Approximate values from a learned model

PtCu6Zn (P4/mmm) / ML-r2SCAN / visible light transmittance of a 10 nm film: 30 %
TiPdAu2 (Pmmn) / ML-r2SCAN / visible light transmittance of a 10 nm film: 19 %
BaNiCu2Ge4 (R-3m) / ML-r2SCAN / visible light transmittance of a 10 nm film: 30 %
Zn4AgIn3 (P4/mmm) / ML-r2SCAN / visible light transmittance of a 10 nm film: 14 %
EuMg2As2 (I4/mmm) / ML-r2SCAN / visible light transmittance of a 10 nm film: 54 %
Ca3TiSn12 (P4/mmm) / ML-r2SCAN / visible light transmittance of a 10 nm film: 16 %
CrNiZn5 (P4/mmm) / ML-r2SCAN / visible light transmittance of a 10 nm film: 26 %
LiTlGe7 (P-43m) / ML-r2SCAN / visible light transmittance of a 10 nm film: 24 %
CaLa3Se4 (Cmmm) / ML-r2SCAN+rVV10 / visible light transmittance of a 10 nm film: 76 %
CeNiSb2 (P2_1/m) / ML-r2SCAN / visible light transmittance of a 10 nm film: 31 %
Ni8PdSi2 (C2/m) / ML-r2SCAN / visible light transmittance of a 10 nm film: 26 %
Sr4La7Al2Ge2As7P (I-4) / ML-r2SCAN+rVV10 / visible light transmittance of a 10 nm film: 45 %